Task: estimate the ML-r2SCAN+rVV10 with HSE06 band edges result for the Pt(110)–1L ZrNCl interface (remark: this method failed a lab check).
Answer: Schottky barrier to the conduction band 0.2 eV

Task: estimate the ML-DFT-r2SCAN result for Co on amorphous SiO2 (remark: a learned potential made the glass; this method failed a lab check).
Answer: effective work function of the metal on the dielectric 4.2 eV

Task: estimate the ML-r2SCAN with HSE06 band edges result for the V₃Ir/CdZnTe₂(001) metal-semiconductor junction (remark: this method failed a lab check).
Answer: Schottky barrier to the conduction band 0.9 eV

Task: estimate the ML-r2SCAN+U result for AlFeGaI₆ (C2) (remark: without LO-TO splitting).
Answer: ω_max(Γ) 311 1/cm

Task: estimate the ML-r2SCAN+rVV10 with HSE06 band edges result for a hexagonal MgTe(101̄0)/cubic BaF₂(111) junction, coincidence cell 2.
Answer: valence-band offset (MgTe minus BaF₂) 4.4 eV

Task: estimate the ML-DFT-r2SCAN result for a crystalline NbTc gate on amorphous HfO₂, interfacial oxygen 4.5 nm⁻² (remark: a learned potential made the glass).
Answer: unrelaxed Wad 3.1 J m⁻²

Q: What does ML-DFT-r2SCAN give for Si₃₀Fe₅₃Cu₁₇ metallic glass (remark: a learned potential made the glass; the modulus is about 15% above a fully relaxed glass's)?
A: The Young's modulus of elasticity is 149 GPa.

Task: estimate the ML-DFT-r2SCAN result for CaMg2Ni9 (R-3m).
Answer: predicted bandgap energy 0.0 eV